| formula | symmetry | theory | predicted energy band gap [eV] |
|---|---|---|---|
| Na2ZrP2 | P-3m1 | ML-r2SCAN meta-GGA | 0.10 |
| Ni3Mg7O10 | Fdd2 | ML-TASK | 2.94 |
| SnCo2Lu | F-43m | ML-r2SCAN meta-GGA | 0.00 |
| HgTa3 | P4/mbm | ML-r2SCAN meta-GGA | 0.00 |